A fitted model's guesses for known or invented materials

- amorphous Nb0.9Ta0.1O2.5/monolayer WS2 stack: ML-r2SCAN with hybrid band edges (remark: a learned potential made the glass; this method failed a lab check) conduction-band offset ΔEc (insulator minus the semiconductor) -0.1 eV
- V-terminated cubic perovskite-type SrVO3(001) covered by Ni(001): ML-r2SCAN+rVV10 (remark: this method failed a lab check) work of separation (WoS) 2.3 J/m2
- α-Al(100) deposited on rhombohedral MgCO3(10-14): ML-r2SCAN+rVV10 with HSE06 band edges (remark: this method failed a lab check) n-SBH 2.1 eV
- PdGa on GaP(110): ML-r2SCAN meta-GGA interface energy 1.1 J/m2